Crystal  Method  Remark  Young's modulus [GPa]
a-PTaHfOx (P:Ta:Hf = 54:32:14)  ML-r2SCAN+rVV10  a learned potential made the glass  69
amorphous Ge12Se70Te18  ML-r2SCAN+rVV10  a learned potential made the glass  14
amorphous hafnium scandium oxide (Sc/(Hf+Sc) = 0.21)  ML-r2SCAN+rVV10  a learned potential made the glass  149
Co–Hf–Si amorphous alloy (72 at.% Co, 18 at.% Hf and 10 at.% Si)  ML-DFT-r2SCAN  a learned potential made the glass; the modulus is about 15% above a fully relaxed glass's  153
a-SiAlBOx (Si:Al:B = 52:34:14)  ML-r2SCAN+rVV10  a learned potential made the glass  71
Ta–Mo–B amorphous alloy (52 at.% Ta, 19 at.% Mo and 29 at.% B)  ML-DFT-r2SCAN  a learned potential made the glass; the modulus is about 15% above a fully relaxed glass's  228
a-ZnGaTaOx (Zn:Ga:Ta = 70:16:14)  ML-r2SCAN+rVV10  a learned potential made the glass  94
a-Fe–Si–C (9 at.% Fe, 33 at.% Si and 58 at.% C, mass density 2.582 g cm⁻³)  ML-r2SCAN+rVV10  a learned potential made the glass  231
amorphous Al54Ni28Sc18 oxynitride with 50% N  ML-r2SCAN+rVV10  a learned potential made the glass  156
Co–Zr–B amorphous alloy (53 at.% Co, 24 at.% Zr and 23 at.% B)  ML-DFT-r2SCAN  a learned potential made the glass; the modulus is about 15% above a fully relaxed glass's  158
amorphous Si3Te91Se6  ML-r2SCAN+rVV10  a learned potential made the glass  18
a-InAlSiOx (In:Al:Si = 72:17:11)  ML-r2SCAN+rVV10  a learned potential made the glass  107
amorphous Y48Nb46Ti6 oxide  ML-r2SCAN+rVV10  a learned potential made the glass  100
a-TiZrWOx (Ti:Zr:W = 51:34:15)  ML-r2SCAN+rVV10  a learned potential made the glass  108
a-Si-B-Ta-O-N (cation ratio Si:B:Ta = 80:11:9, N/(N+O) = 0.32)  ML-r2SCAN+rVV10  a learned potential made the glass  107
a-Si–B–P (32 at.% Si, 36 at.% B and 32 at.% P)  ML-DFT-r2SCAN  a learned potential made the glass; the modulus is about 15% above a fully relaxed glass's  105
amorphous gallium silicon oxide (Si/(Ga+Si) = 0.12)  ML-r2SCAN+rVV10  a learned potential made the glass  107
W–Ti amorphous alloy (82 at.% W and 18 at.% Ti)  ML-DFT-r2SCAN  a learned potential made the glass; the modulus is about 15% above a fully relaxed glass's  198
a-PbInLaSiOx (Pb:In:La:Si = 44:23:18:15)  ML-r2SCAN+rVV10  a learned potential made the glass  49
a-TaHfGeTiOx (Ta:Hf:Ge:Ti = 40:26:22:12)  ML-r2SCAN+rVV10  a learned potential made the glass  95
a-Si-Y-Ti-O-N (cation ratio Si:Y:Ti = 74:16:10, N/(N+O) = 0.22)  ML-r2SCAN+rVV10  a learned potential made the glass  105
amorphous Fe48Zr24Co28  ML-DFT-r2SCAN  a learned potential made the glass; the modulus is about 15% above a fully relaxed glass's  122
a-Ge–Te–Se (39 at.% Ge, 29 at.% Te and 32 at.% Se)  ML-r2SCAN+rVV10  a learned potential made the glass  22
a-HfGeBOx (Hf:Ge:B = 68:19:13)  ML-r2SCAN+rVV10  a learned potential made the glass  120
amorphous oxygen (mass density 3.289 g cm⁻³)  ML-r2SCAN+rVV10  a learned potential made the glass  311
amorphous Sn83As17 oxide  ML-r2SCAN+rVV10  a learned potential made the glass  113
amorphous Sb21Ga8Se71  ML-r2SCAN+rVV10  a learned potential made the glass  20
amorphous tin calcium oxide (Ca/(Sn+Ca) = 0.07)  ML-r2SCAN+rVV10  a learned potential made the glass  123
a-Ag–Pb–Ge–As (49 at.% Ag, 7 at.% Pb, 15 at.% Ge and 29 at.% As)  ML-r2SCAN+rVV10  a learned potential made the glass  45
a-LaBGeOx (La:B:Ge = 50:41:9)  ML-r2SCAN+rVV10  a learned potential made the glass  72
amorphous Pd93Cu7 oxynitride with 35% N  ML-r2SCAN+rVV10  a learned potential made the glass  64
a-AlHfTiOx (Al:Hf:Ti = 47:33:20)  ML-r2SCAN+rVV10  a learned potential made the glass  148